Rough figures, taken from calculations and perturbed at random

crystal, symmetry, case, method, remark, result
GaN, -, Zn-Li pair (Zn_Ga–Li_Ga), approximate HSE06, -, (-/2-) double acceptor level below the conduction band 2.14 eV
GaAs, -, Cu-C pair (Cu_Ga–C_As), approximate HSE06, -, (-/2-) double acceptor level below the conduction band 1.28 eV
AlN, -, O-Ga pair (O_N–Ga_Al), approximate HSE06, -, (+/-) transition level below the conduction band 1.11 eV
zinc-blende ZnS, F-43m, H-Cl pair (Hᵢ–Cl_S), approximate HSE06, Cl_S–H_i(+2) is lower with its parts further apart, (2+/0) transition level below the conduction band 1.45 eV
corundum (Al₂O₃), -, O-Ga pair (Oᵢ–Ga_Al), approximate HSE06, -, (0/2-) transition level below the conduction band 4.17 eV
4H-SiC, -, F-F pair (Fᵢ–F_C), approximate HSE06, at or just beyond a band edge in HSE06, (0/-) acceptor level below the conduction band -0.24 eV
cubic BAs, -, H-As pair (Hᵢ–As_B), approximate HSE06, -, (0/-) acceptor level below the conduction band 0.22 eV
quartz (SiO₂), P3₂21, C-B pair (C_O–B_Si), approximate HSE06, B_Si–C_O(-3) has rearranged away from the named sites; B_Si–C_O(-3) may not be converged, (2-/3-) triple acceptor level below the conduction band 1.41 eV
h-BN, P63/mmc, N on B's site next to O on N's site, approximate HSE06, -, (+/0) donor level below the conduction band 3.89 eV
m-HfO₂, -, vacancy-Ca pair (V_O–Ca_Hf), approximate HSE06, at or just beyond a band edge in HSE06, (2-/3-) triple acceptor level below the conduction band 0.44 eV
monoclinic InGaZnO₄, P2/m, "vacancy-Ga pair (V_In–Ga_Zn), an ordered alloy", approximate HSE06, Ga_Zn–v_In can rearrange into a lower defect, (-/2-) double acceptor level below the conduction band 2.35 eV